F4̄3m GaSb(100) covered by Ibam SiSe₂(010), lattice match 2
functional: ML-r²SCAN+rVV10
remark: this method failed a lab check
work of separation: 0.21 J m⁻²

KTi4Mo2N7 (I4)
functional: ML-r²SCAN
predicted energy band gap: 0.00 eV

monoclinic Ag₂Rb₃CsP₂ (Pm)
functional: ML-r²SCAN+rVV10
effective hole mass: 3.3 m_0

orthorhombic SnCuNaTe₂ (Pnma)
functional: ML-r²SCAN+rVV10
effective hole mass: 0.73 m_0

Li2TlBr3 (P-4m2), (001) surface, from the bulk band edges
functional: ML-r²SCAN+rVV10
IP: 6.06 eV

rhombohedral Ti₂LiSe₃ (R3̄)
functional: ML-r²SCAN
incompressibility: 63 GPa

amorphous Al73Y27 oxide
functional: ML-r²SCAN+rVV10
remark: a learned potential made the glass
energy of formation ΔE_f: -3.41 eV per atom

amorphous Te₀.₈₄La₀.₀₉Ti₀.₀₇O₁.₉₆
functional: ML-r²SCAN
remark: a learned potential made the glass
static relative permittivity: 22.6